Estimates for ideal, clean interfaces

We ran ML-r2SCAN+rVV10 on CuPd(110) bonded to Co2Si-type dinickel silicide (100) (remark: this method has passed no lab check, and failed one on pairs that react) and found that its work of separation is 3.56 J/m². When barium(110) bonded to Zr-terminated orthorhombic perovskite-type calcium zirconate (010) is calculated with ML-r2SCAN+rVV10 (remark: this method failed a lab check: a work of adhesion's change between two substrates), the work of separation is 1.15 J/m². When Y$_{4}$C$_{5}$(110) grown on hafnium carbide (100) is calculated with ML-r2SCAN+rVV10, the work of separation is 1.73 J/m². When P4/nmm ZrSiSe(001) on Fd-3m PrPt2(100) is calculated with ML-r2SCAN+rVV10, the work of separation is 1.23 J/m². We ran ML-r2SCAN+rVV10 on PtCoO$_{2}$(0001) grown on BaMoO$_{3}$(111) and found that its work of separation is 5 J/m². We ran ML-r2SCAN+rVV10 on Pt$_{3}$Te$_{4}$(0001) grown on tungsten disilicide (110) and found that its work of separation is 1.33 J/m². We ran ML-r2SCAN+rVV10 on dihafnium sulfide (0001) grown on ruthenium aluminide (110) and found that its work of separation is 4.75 J/m². We ran ML-r2SCAN+rVV10 on Ti$_{2}$GaN(0001) grown on hexagonal cobalt(10$\bar{1}$1) and found that its work of separation is 5.32 J/m².